Properties predicted by machine learning for materials that may not exist (not first-principles results):

- KTaO3/Sr0.5Ba0.5GeO3 heterojunction, pseudomorphic on SrGeO3(001): an ML model of a dielectric-dependent hybrid + spin-orbit coupling (remark: this method failed a lab check) hole barrier from the first layer into the second -0.54 eV
- β-Ga0.75Al1.25O3/β-In0.5Al0.5GaO3 heterojunction, pseudomorphic on β-Al0.25In0.25Ga1.5O3(−201): an ML model of a dielectric-dependent hybrid + spin-orbit coupling (remark: this method failed a lab check) hole barrier from the first layer into the second -0.59 eV
- BaSn0.5Ti0.5O3/KNbO3 on SrZrO3(001): an ML model of a dielectric-dependent hybrid + spin-orbit coupling (remark: this method failed a lab check) hole barrier from the first layer into the second -0.37 eV
- K0.5Na0.5NbO3/NaTa0.5Sb0.5O3 on SrTiO3(001): an ML model of a dielectric-dependent hybrid + spin-orbit coupling (remark: this method failed a lab check) hole barrier from the first layer into the second 0.65 eV
- β-AlGaO3/β-AlGa0.75In0.25O3 heterojunction, pseudomorphic on β-Al0.5Ga1.5O3(001): an ML model of a dielectric-dependent hybrid + spin-orbit coupling (remark: this method failed a lab check) hole barrier from the first layer into the second -0.01 eV
- β-Al0.5In0.25Ga1.25O3/β-AlGaO3 on β-Ga2O3(−201): an ML model of a dielectric-dependent hybrid + spin-orbit coupling (remark: this method failed a lab check) hole barrier from the first layer into the second 0.33 eV
- PbHfO3/BiLuO3 on K0.5Ag0.5NbO3(001): an ML model of a dielectric-dependent hybrid + spin-orbit coupling (remark: this method failed a lab check) hole barrier from the first layer into the second -0.39 eV
- Sr0.5Pb0.5TiO3/KNbO3 on LaScO3(001): an ML model of a dielectric-dependent hybrid + spin-orbit coupling (remark: this method failed a lab check) hole barrier from the first layer into the second 0.67 eV
- NaTaO3/YAlO3 heterojunction, pseudomorphic on LaAlO3(001): an ML model of a dielectric-dependent hybrid + spin-orbit coupling (remark: this method failed a lab check) hole barrier from the first layer into the second -0.07 eV
- AgNbO3/LaInO3 heterojunction, pseudomorphic on NdScO3(001): an ML model of a dielectric-dependent hybrid + spin-orbit coupling (remark: this method failed a lab check) hole barrier from the first layer into the second 0.69 eV
- β-Ga2O3/β-AlGa0.75In0.25O3 heterojunction, pseudomorphic on β-Al0.5Ga1.5O3(−201): an ML model of a dielectric-dependent hybrid + spin-orbit coupling (remark: this method failed a lab check) hole barrier from the first layer into the second 0.02 eV
- Ag0.5K0.5NbO3/LaGaO3 heterojunction, pseudomorphic on GdScO3(001): an ML model of a dielectric-dependent hybrid + spin-orbit coupling (remark: this method failed a lab check) hole barrier from the first layer into the second 0.45 eV
- SrHfO3/Bi0.5La0.5ScO3 heterojunction, pseudomorphic on Ba0.5Sr0.5HfO3(001): an ML model of a dielectric-dependent hybrid + spin-orbit coupling (remark: this method failed a lab check) hole barrier from the first layer into the second -1.14 eV
- PbGeO3/LaY0.25Al0.75O3 heterojunction, pseudomorphic on LaAlO3(001): an ML model of a dielectric-dependent hybrid + spin-orbit coupling (remark: this method failed a lab check) hole barrier from the first layer into the second 0.79 eV
- β-AlGaO3/β-Al1.5In0.5O3 on β-Ga2O3(−201): an ML model of a dielectric-dependent hybrid + spin-orbit coupling (remark: this method failed a lab check) hole barrier from the first layer into the second -0.14 eV
- CaSnO3/Sr0.5Ba0.5HfO3 heterojunction, pseudomorphic on KNbO3(001): an ML model of a dielectric-dependent hybrid + spin-orbit coupling (remark: this method failed a lab check) hole barrier from the first layer into the second -0.37 eV
- β-In0.25Al0.75GaO3/β-AlGaO3 heterojunction, pseudomorphic on β-Al0.25Ga1.75O3(010): an ML model of a dielectric-dependent hybrid + spin-orbit coupling (remark: this method failed a lab check) hole barrier from the first layer into the second 0.03 eV
- Ba0.5Pb0.5SnO3/SrZr0.5Hf0.5O3 on LaScO3(001): an ML model of a dielectric-dependent hybrid + spin-orbit coupling (remark: this method failed a lab check) hole barrier from the first layer into the second 0.50 eV
- β-Al0.75In0.5Ga0.75O3/β-Ga0.75Al1.25O3 heterojunction, pseudomorphic on β-In0.25Ga1.75O3(010): an ML model of a dielectric-dependent hybrid + spin-orbit coupling (remark: this method failed a lab check) hole barrier from the first layer into the second 0.08 eV
- PbTiO3/KNbO3 heterojunction, pseudomorphic on K0.5Ag0.5Ta0.75Sb0.25O3(001): an ML model of a dielectric-dependent hybrid + spin-orbit coupling (remark: this method failed a lab check) hole barrier from the first layer into the second 0.99 eV
- β-Ga1.25Al0.75O3/β-AlGa0.5In0.5O3 heterojunction, pseudomorphic on β-Al0.75In0.5Ga0.75O3(010): an ML model of a dielectric-dependent hybrid + spin-orbit coupling (remark: this method failed a lab check) hole barrier from the first layer into the second 0.12 eV
- β-Al0.5In0.5GaO3/β-Al1.5Ga0.5O3 on β-Ga2O3(010): an ML model of a dielectric-dependent hybrid + spin-orbit coupling (remark: this method failed a lab check) hole barrier from the first layer into the second 0.35 eV
- β-Al0.25In0.25Ga1.5O3/β-Al0.75In0.5Ga0.75O3 heterojunction, pseudomorphic on β-Al0.5In0.5GaO3(010): an ML model of a dielectric-dependent hybrid + spin-orbit coupling (remark: this method failed a lab check) hole barrier from the first layer into the second 0.02 eV
- AgNbO3/Ba0.5Sr0.5Sn0.5Ti0.5O3 heterojunction, pseudomorphic on KTaO3(001): an ML model of a dielectric-dependent hybrid + spin-orbit coupling (remark: this method failed a lab check) hole barrier from the first layer into the second 1.01 eV